Estimates for ideal, clean interfaces

| Compound | Functional | Remark | Work of separation [J/m²] |
|---|---|---|---|
| film of cubic actinium dihydride (110) on tetragonal AlGaAs2(112) [zincblende (110)] | surrogate r2SCAN+rVV10 | this method failed a lab check: work of separation | 1.44 |
| silver(001)/strontium stannate (001) (orthorhombic perovskite structure) stack | surrogate r2SCAN+rVV10 | this method failed a lab check: a work of adhesion's change between two substrates | 1.18 |
| Pm-3m MgPd(110) on Fd-3m LiGa(110) | surrogate r2SCAN+rVV10 | - | 2.11 |
| Fm-3m ZrB12(100) on P-62m TaN(10-11) | surrogate r2SCAN+rVV10 | - | 3.41 |
| R-3c LaCuO3(11-20) on F-43m ZnS(110) | surrogate r2SCAN+rVV10 | this method failed a lab check: work of separation | 1.12 |
| lanthanum(111)/Ti-terminated Ti2AlC(0001) (211 MAX structure) stack | surrogate r2SCAN+rVV10 | this method has passed no lab check, and failed one on pairs that react | 2.77 |
| film of c-BN(110) on monoclinic aluminum niobate (001) | surrogate r2SCAN+rVV10 | - | 0.67 |
| film of tetragonal copper indium diselenide (101) on hexagonal beryllium oxide (10-10) | surrogate r2SCAN+rVV10 | - | 0.26 |
| film of CsCl-type NdHg(110) on rock-salt holmium monosulfide (100) | surrogate r2SCAN+rVV10 | - | 1.32 |
| Im-3m Fe(100) on R-3m KErS2(10-14) | surrogate r2SCAN+rVV10 | this method failed a lab check: work of separation | 1.16 |
| Pnma ZrGe(110) on Pnma YScO3(100) | surrogate r2SCAN+rVV10 | this method failed a lab check: work of separation | 1.87 |
| I4/mcm CuAl2(110) on Cmc21 Zn2PN3(100) | surrogate r2SCAN+rVV10 | this method failed a lab check: work of separation | 1.6 |
| film of hexagonal titanium diboride (10-12) on cubic ScPtSb(100) | surrogate r2SCAN+rVV10 | this method failed a lab check: work of separation | 3.02 |
| film of orthorhombic disilicon dinitride oxide (100) on rhombohedral KLaTe2(0001) | surrogate r2SCAN+rVV10 | - | 0.72 |
| titanium aluminide (101)/Sc-terminated scandium diboride (0001) (aluminium diboride structure) stack | surrogate r2SCAN+rVV10 | this method has passed no lab check, and failed one on pairs that react | 3.08 |
| film of tetragonal niobium arsenide (103) on scheelite-type SrZnF4(112) | surrogate r2SCAN+rVV10 | this method failed a lab check: work of separation | 0.79 |